According to ML-HSE06 hybrid DFT, Tl₁₂Si₅O₁₆ (Pmmn) has a predicted band-gap energy of 2.3 eV.
At the ML model of a dielectric-dependent hybrid + SOC level, the junction between YIn₀.₅Al₀.₅O₃ and Y₀.₅La₀.₅InO₃, strained to Sr₀.₅Ca₀.₅ZrO₃ (001) (remark: this method failed a lab check) shows a barrier height for electrons going from YAl₀.₅In₀.₅O₃ to La₀.₅Y₀.₅InO₃ of -0.9 eV.
According to ML-r2SCAN meta-GGA, Co₃GaGe₂ (P6/mmm) has an E_f of -0.1 eV atom⁻¹.
At the ML-r2SCAN+rVV10 level, the Nb(110)/1L SnO junction shows an ideal work of separation (unrelaxed) of 1.6 J m-2.